Predictions of a model fitted to DFT for known or invented materials:

| Compound | Theory | Remark | Work of separation [J/m²] |
|---|---|---|---|
| CuZn(110)/LiCl(110) | ML-r²SCAN+rVV10 | this method failed a lab check | 0.4 |